Machine-learning estimates, not calculations

## monoclinic HfO2 (P21/c), P on O's site next to Y on Hf's site
ML-predicted HSE06 hybrid DFT results
pairing energy (P_O²⁺ + Y_Hf⁻ -> (P_O–Y_Hf)⁺, isolated defects minus complex): 0.77 eV

## 4H-SiC, interstitial Li atom complexed with a C self-interstitial
ML-predicted HSE06 hybrid DFT results
remark: shallow levels aren't counted
(2+/+) charge transition level above the VBM: 0.75 eV